Estimates, from a fitted model

Columns: ML-estimated volume per atom [Å³]; ML-estimated highest phonon frequency [wavenumbers]; ML-estimated shear modulus μ [GPa]; ML-estimated Vickers hardness [GPa]; ML-estimated bulk modulus [GPa]
NaSc(WO3)2, 11.4 785 79 11 170
Sn2MnSe2O10 (#2), 14.1 879 28 3.5 51
Yb3CoSi4, 18.5 397 54 6.9 100
CaCeC2O6Br (#15), 13.9 1545 32 4.3 68
HfC8Br4O2, 23 2189 6.8 2.5 12
RbGa2P5Se16, 28 470 9 1.8 18
AsNaNb2O8, 13.1 979 41 6.2 79
Ba2TbCrO6, 14.8 783 64 9 130
Cu3Lu(SeO3)2O2N, 13.5 1064 31 4.6 65
SbC3ON9H6, 11.1 3396 7.2 1.5 15
K2ZrIn2O6, 15.1 699 46 5.8 100
GdPtB5O10, 10.2 1368 72 12 150
Ba3Fe2I2O5, 21 627 27 3.0 56
SbNCl6O2, 24 1415 5.2 0.73 9
BH4Te6SeN2F3, 18.6 1970 11 1.5 21
EuBPd4, 15.7 430 46 4.9 140
YbCu13, 12.8 278 48 4.3 130
Nb0.14Ta0.86S2, 19.5 411 33 4.1 56
SnH10C4NO2, 9.8 3237 7.7 1.4 12
Ca5Nb4O15, 12.4 855 68 6.5 140
Nd2H5C3O10, 10.6 2965 22 2.5 53
YbS4Ru2, 17.9 385 38 4.3 110
Na5AgSi2S7, 22 571 14 1.7 31
Nb2CuPS10, 23 631 15 2.7 28